Source of all values: a machine-learned model estimating the named method's output, not calculations or measurements. Some random noise has been added.

Modelling interstitial Hf located at the Si(001)/Ta2Si boundary (remark: an idealized interface) with ML-estimated r2SCAN, one finds that the segregation energy (minimum dopant energy over interface sites minus its energy within the semiconductor) is about -2.7 eV.
Estimated segregation energy (minimum dopant energy over interface sites minus its energy within the semiconductor) for the In-on-Ge substitution where TiSi (FeB type) meets Ge(111) (remark: an idealized interface) (ML-estimated r2SCAN): -1.2 eV.
System: Cl at an interstitial site at the interface of SiGe(110) with an overlayer of GdSi (remark: an idealized interface); functional: ML-estimated r2SCAN; segregation energy: about -5.7 eV.
ML-estimated r2SCAN predicts the interface segregation energy (referenced to the dopant inside the semiconductor, negative if the best interface site attracts it) for the Be_Si substitutional defect at the boundary between Si(001) and a film of La (remark: an idealized interface) to be -2.0 eV.
